Surrogate-model predictions

estimated HSE gives the complex formed by Sr incorporated on the Si sublattice and C incorporated on the N sublattice in sinoite (disilicon dinitride oxide) an E$_b$ for (C$_\text{N}$-Sr$_\text{Si}$)$^{3-}$ formed from C$_\text{N}^{1-}$ + Sr$_\text{Si}^{2-}$ (energy released on pairing) of -1.81 eV. ML-estimated HSE predicts that La on Sc's site next to Re on Sc's site in cubic Sc2O3 in Ia-3 has an E$_b$ for (La$_\text{Sc}$-Re$_\text{Sc}$)$^{1-}$ formed from La$_\text{Sc}^{0}$ + Re$_\text{Sc}^{1-}$ (energy released on pairing) of 0.4 eV. estimated HSE gives the complex formed by the H interstitial and the H interstitial in cubic yttrium oxide in No. 206 (remark: shallow levels aren't counted) a transition level (0/2-) above E$_v$ of 4.08 eV. ML-HSE gives the complex formed by Y incorporated on the Zn sublattice and S incorporated on the O sublattice in IGZO (InGaZnO$_4$) in No. 10 (an ordered alloy) (remark: shallow levels aren't counted) a transition level (3+/1+) above E$_v$ of 0.82 eV. ML-predicted HSE predicts that In on Si's site next to In on Si's site in zinc-blende SiGe in F-43m (an ordered alloy) (remark: shallow levels aren't counted) has a double acceptor level (1-/2-) above E$_v$ of 0.23 eV. estimated HSE predicts that the complex formed by Sc incorporated on the La sublattice and Be incorporated on the La sublattice in A-lanthanum oxide has an E$_b$ for (Be$_\text{La}$-Sc$_\text{La}$)$^{1+}$ formed from Be$_\text{La}^{1+}$ + Sc$_\text{La}^{0}$ (energy released on pairing) of 0.44 eV. ML-HSE predicts that the complex formed by P incorporated on the Zr sublattice and C incorporated on the O sublattice in monoclinic zirconia has an E$_b$ for (C$_\text{O}$-P$_\text{Zr}$)$^{1-}$ formed from C$_\text{O}^{2-}$ + P$_\text{Zr}^{1+}$ (energy released on pairing) of 2.25 eV. ML-predicted r²SCAN gives interstitial C (C$_\text{i}$) diffusion in gallium arsenide (GaAs) in No. 216 (zinc-blende, doubly positive) a migration barrier of 1 eV. ML-predicted HSE gives Be on Al's site next to Na on Al's site in zinc-blende AlAs in F-43m (remark: shallow levels aren't counted) a triple acceptor level (2-/3-) below E$_c$ of 0.81 eV. ML-estimated HSE gives the complex formed by substitutional Co and substitutional Bi in diamond cubic silicon an E$_b$ for (Bi$_\text{Si}$-Co$_\text{Si}$)$^{0}$ formed from Bi$_\text{Si}^{1+}$ + Co$_\text{Si}^{1-}$ (energy released on pairing) of 0.81 eV. ML-predicted HSE gives the complex formed by Te incorporated on the O sublattice and Sn incorporated on the Ge sublattice in tetragonal germanium dioxide an E$_b$ for (Sn$_\text{Ge}$-Te$_\text{O}$)$^{1+}$ formed from Sn$_\text{Ge}^{0}$ + Te$_\text{O}^{1+}$ (energy released on pairing) of -0.01 eV. ML-estimated HSE gives the complex formed by Te incorporated on the O sublattice and Fe incorporated on the Si sublattice in low quartz (silica) an E$_b$ for (Fe$_\text{Si}$-Te$_\text{O}$)$^{2+}$ formed from Fe$_\text{Si}^{1+}$ + Te$_\text{O}^{1+}$ (energy released on pairing) of 2.97 eV. estimated HSE gives the complex formed by Ti incorporated on the Zn sublattice and Sn incorporated on the Zn sublattice in zinc-blende ZnSe an E$_b$ for (Sn$_\text{Zn}$-Ti$_\text{Zn}$)$^{4+}$ formed from Sn$_\text{Zn}^{2+}$ + Ti$_\text{Zn}^{2+}$ (energy released on pairing) of -1.34 eV. ML-r²SCAN predicts that interstitial Ga (Ga$_\text{i}$) diffusion in molybdenum disulfide (MoS$_2$) in No. 194 (bulk 2H, triply positive) has a migration barrier of 1.09 eV. surrogate r²SCAN gives interstitial Cr (Cr$_\text{i}$) diffusion in alumina (Al$_2$O$_3$) in No. 167 (corundum, singly positive) a migration barrier of 3.2 eV. surrogate HSE gives the complex formed by the Ni interstitial and Ta incorporated on the Zn sublattice in wurtzite zinc oxide in No. 186 (remark: shallow levels aren't counted) a donor level (1+/0) below E$_c$ of 0.07 eV. ML-r²SCAN gives the I–vacancy pair moving on the N sublattice in boron nitride (BN) in No. 216 (zinc-blende, singly positive) a migration barrier of 7.6 eV. surrogate HSE predicts that W on Hf's site next to interstitial Ni in monoclinic HfO2 in P21/c (remark: shallow levels aren't counted) has a triple donor level (3+/2+) above E$_v$ of 2.34 eV. ML-estimated HSE gives the complex formed by Sc incorporated on the C sublattice and F incorporated on the C sublattice in 4H-silicon carbide in No. 186 (remark: shallow levels aren't counted) an acceptor level (0/1-) above E$_v$ of 2.9 eV. ML-predicted r²SCAN gives interstitial Cd (Cd$_\text{i}$) diffusion in lanthanum aluminate (LaAlO$_3$) in No. 167 (rhombohedral, doubly positive) a migration barrier of 1.15 eV. surrogate HSE gives the complex formed by K incorporated on the Ti sublattice and Br incorporated on the O sublattice in anatase (titanium dioxide) an E$_b$ for (Br$_\text{O}$-K$_\text{Ti}$)$^{2-}$ formed from Br$_\text{O}^{1+}$ + K$_\text{Ti}^{3-}$ (energy released on pairing) of 0.63 eV. estimated HSE predicts that interstitial H next to interstitial Ni in ceria (CeO2) in Fm-3m has an E$_b$ for (H$_\text{i}$-Ni$_\text{i}$)$^{5+}$ formed from H$_\text{i}^{1+}$ + Ni$_\text{i}^{4+}$ (energy released on pairing) of -0.25 eV. estimated HSE gives the complex formed by S incorporated on the O sublattice and Be incorporated on the Mg sublattice in magnesium oxide (MgO) in No. 225 an E$_b$ for (Be$_\text{Mg}$-S$_\text{O}$)$^{0}$ formed from Be$_\text{Mg}^{0}$ + S$_\text{O}^{0}$ (energy released on pairing) of 1.16 eV. ML-HSE gives the complex formed by the Ni interstitial and Ca incorporated on the Zn sublattice in zinc-blende ZnS in No. 216 an E$_b$ for neutral pair from neutral constituents (energy released on pairing) of 0.16 eV.